Note: every value here is a machine-learned estimate of the named method's result; none was calculated or measured. Some random noise has been added.

As for a substitutional N atom placed at the Ni (fcc)-on-Si(100) interface (remark: an idealized interface), the energy of segregation (dopant at the optimal interface site minus dopant in the semiconductor) with estimated r2SCAN comes out at -2.9 eV.
[estimated r2SCAN] The work of separation for the RuAl(110)/CaF2(110) (fluorite structure) interface with S at 8.4 atoms per nm² (remark: not checked against measurements) is about 0.0 J m-2.
Evaluating the work of separation (relaxed separated slabs minus the joined interface, per unit area, with the impurity on its preferred side) for W(110) deposited over 1.5 P atoms per square nanometre on Hf-terminated SrHfO3(101) (orthorhombic perovskite structure) (remark: not checked against measurements) with estimated r2SCAN gives 1.0 J m-2.
Note that the estimated r2SCAN+rVV10 work of separation (relaxed separated slabs minus the joined interface, per unit area, with the impurity on its preferred side) for TiO2(110) (rutile structure) coated with Ag(111), with an amount of H equivalent to 1/4 ML at the boundary (remark: this method failed a lab check: a work of adhesion's change between two substrates) is about 0.6 J m-2.
Estimated HSE06 predicts the binding energy (positive if they attract) (between neutral defects) for the (Cu_i–W_i) defect complex in sinoite (Si2N2O) to be 1.5 eV.
Density functional theory with estimated r2SCAN puts the best-site segregation energy for interstitial Sc at the interface of a-TaYO4 on Si(100) (remark: an idealized interface; a learned potential made the glass) at -2.9 eV.
In the estimated HSE06 description of a sulfur dopant on an arsenic site adjacent to a gallium-site vacancy in CuAu-I ordered In₀.₅Ga₀.₅As (P-4m2, no. 115, ordered alloy phase), the binding energy E_b (neutral defects, positive means attraction) is 1.8 eV.
The entry for Al at an interstitial site at the junction of HfRu and Si(110) (remark: an idealized interface) records the estimated r2SCAN interface segregation energy (lowest-energy interface site minus semiconductor bulk site) as -3.3 eV.
For Ag on Si's site next to Re on Si's site in diamond cubic Si (Fd-3m), estimated HSE06 gives the Eb for neutral defects (isolated defects minus complex) as 0.52 eV.
The relaxed interfacial work of separation obtained with estimated r2SCAN for an interface holding O at 7.7 atoms per nm² between Cr(110) and Na2O(111) (antifluorite structure) (remark: not checked against measurements) is 0.5 J m-2.
[estimated r2SCAN] The work of separation (relaxed, with the impurity staying on whichever surface gives the lower energy) for W(110) on Ta-terminated TaN(10-12) (tungsten carbide structure) with H at an areal density of 3.5 nm^-2 trapped beneath the film (remark: not checked against measurements) is 3.9 J m-2.
The estimated HSE06 prediction for the binding energy of the complex for neutral defects (energy cost of separating the pair) of a H–H defect pair (H_{i}–H_{i}) in zinc blende SiGe (ordered alloy phase) is about 2.41 eV.
Density functional theory with estimated r2SCAN puts the segregation energy per dopant atom for interstitial S sitting between the Yb (fcc) film and the SiGe(100) surface (remark: an idealized interface) at about -6.9 eV.
Using estimated HSE06, we find that the binding energy for neutral defects (isolated defects minus complex) for a zinc–sodium defect pair (Zn_i–Na_i) in bixbyite indium oxide is 0.0 eV.
Note that the estimated HSE06 binding energy (positive if they attract) (between neutral defects) for the Pd_{Ge}-Coᵢ associate in zinc-blende SiGe (an ordered alloy) is 1.2 eV.
The predicted overall binding energy for a dopant-vacancy complex of composition BNV in diamond cubic Si (Fd-3m) (remark: all defects neutral), using estimated HSE06, is 3.18 eV.
